Approximate values from a learned model for materials that may not exist (not calculations):

At the ML-r²SCAN+D3 level, amorphous Sb41Ga53S6 (remark: a learned potential made the glass) shows a predicted band gap Eg excluding band-tail states of 1.29 eV.
At the ML-r²SCAN+D3 level, amorphous As19Sb17Te64 (remark: a learned potential made the glass) shows a predicted band gap Eg excluding band-tail states of 0.92 eV.
At the ML-hybrid DFT (HSE06) level, amorphous Ga0.57Y0.43O1.5 (remark: a learned potential made the glass) shows a predicted bandgap energy with band tails included of 4.56 eV.
According to ML-hybrid DFT (HSE06), amorphous Si0.44Al0.4Ti0.16O1.8 (remark: a learned potential made the glass) has a predicted bandgap energy with band tails included of 4.44 eV.
According to ML-hybrid DFT (HSE06), amorphous Ge44Se21Si21Te14 (remark: a learned potential made the glass) has a predicted band gap Eg excluding band-tail states of 1.59 eV.
At the ML-hybrid DFT (HSE06) level, amorphous La39Si31Mg30 oxynitride with 23% N (remark: a learned potential made the glass) shows a predicted bandgap energy with band tails included of 3.93 eV.
According to ML-DFT (r2SCAN), amorphous Mg0.45Si0.28Y0.27O1.415 (remark: a learned potential made the glass) has a predicted bandgap energy with band tails included of 4.25 eV.
At the ML-r²SCAN+D3 level, amorphous Ge33Sb19Se37Te11 (remark: a learned potential made the glass) shows a predicted band gap Eg excluding band-tail states of 1.18 eV.
At the ML-DFT (r2SCAN) level, amorphous Al94Ti6 oxide (remark: a learned potential made the glass) shows a predicted bandgap energy with band tails included of 3.25 eV.
According to ML-hybrid DFT (HSE06), amorphous Ga9Ge26S65 (remark: a learned potential made the glass) has a predicted band gap Eg excluding band-tail states of 2.86 eV.
According to ML-r²SCAN+D3, amorphous As26Ge21S15Si12Te26 (remark: a learned potential made the glass) has a predicted band gap Eg excluding band-tail states of 1.27 eV.
According to ML-DFT (r2SCAN), amorphous Si0.56Al0.3Sc0.08Ti0.06O1.81 (remark: a learned potential made the glass) has a predicted bandgap energy with band tails included of 3.41 eV.